| Crystal | Space group | Case | Method | Remark | Result |
|---|---|---|---|---|---|
| Rb3I2Cl | P-3m1 | - | ML-r²SCAN+rVV10 | - | predicted E_g 4.39 eV |
| GaTe | P63/mmc | O on Te's site, in the growth that favours it most | ML-r²SCAN+rVV10 with HSE06 band edges | further charges may be stable | formation energy (E_F = E_g/2) 1.40 eV |
| PtAu8 | P-3m1 | (0001) surface | ML-r²SCAN | - | H adsorption energy (r2SCAN) 0.07 eV |
| Be2Si2As3P | C2, No. 5 | Si-site B (B_Si) | ML-r²SCAN with HSE06 band edges | further charges may be stable | (0/−) acceptor level above the valence band 0.03 eV |
| Ti-Nb-Co compound TiNbCo2 | Pmm2, No. 25 | (100) slab | ML-r²SCAN | - | surface energy σ 2.34 J m-2 |
| Al-Co-Ni compound AlCo3Ni2 | P-62m, No. 189 | (11-20) slab | ML-r²SCAN | - | surface energy σ 2.20 J m-2 |
| amorphous S0.52Te0.32Ge0.16 | - | - | ML-r²SCAN+rVV10 | a learned potential made the glass | formation energy relative to the pure elements -0.07 eV per atom |
| potassium barium antimonide (K10BaSb12) | I-43m, No. 217 | - | ML-r²SCAN | - | effective mass of a hole (m*_h) 3.3 m_0 |
| lutetium zinc hafnium nitride (LuZnHfN3) | R3m, No. 160 | - | ML-HSE | - | predicted E_g 2.67 eV |
| neodymium niobium oxide (NdNbO4) | P2/c, No. 13 | - | ML-r²SCAN | without LO-TO splitting | maximum zone-center phonon frequency (no LO-TO splitting) 796 cm-1 |
| α-Ti3AlC2(0001)/perovskite GdGaO3(100) stack | - | - | ML-r²SCAN+rVV10 | this method failed a lab check | work of separation (WoS) 3.40 J m-2 |
| zirconium in platinum at 500 K | - | - | ML-r²SCAN | - | GB segregation free energy -0.21 eV |